Estimates, from a fitted model

Columns: ML-estimated shear modulus [GPa]; ML-estimated thermal conductivity k [W/(m K)]
C1 Mn2 Ru1 is 92 13.8
Cl2 Fe2 Ni1 O10 S4 is 19.5 2.51
Ga2 Ni2 O5 is 84 8.3
Ca2 Co1 Mo1 O6 is 65 2.36
Ca0.95Co0.05C2O5 is 27.6 3.14
Si3 W1 is 161 27.8
AgCl0.85F0.15 is 7.5 0.483
Fe0.9Pd0.1 is 69 45.1
HfMoO5 is 34.7 3.14
Al0.93B1.9Ga0.1 is 108 127
Fe1 Hf1 Mo1 is 71 16.7
CeCuCdP2 is 38.3 2.46
FeRh2S is 63 9.4
Zn2PbH4Os2O10 (P21/m) is 36.4 1.82
Cr2 O8 Sb1 Ta1 is 115 6.5
LuHg2 is 32.2 23.8
N1 Ru1 W2 is 163 27.2
Mg0.95Ir0.05 is 22.3 44.3
Ba2 O6 W1 Y1 is 71 3.03
Ba3 Ga2 O12 Si3 is 48.8 2.77
C3 Fe3 Tm1 is 82 8.3
Rh2 Ta1 is 94 11.3
Eu2Si2.99Ge0.01Ni is 47.9 4.66
BaGe2Rh2 is 42.6 23.9
C2 Ge1 Zr3 is 116 27.0
Rh0.0534Al0.8366B2 (No. 191) is 118 99
Bi1 Mg1 Rh2 is 47.5 42.6
HfN0.7252C0.2418 is 184 57
Co1 F6 Na3 is 23.5 2.30
Tl0.85Pt0.15 is 9.4 16.6
Ti3Al1.1Ru1.746Ir0.054 is 77 19.9
Fe2 Ga1 P1 is 85 8.2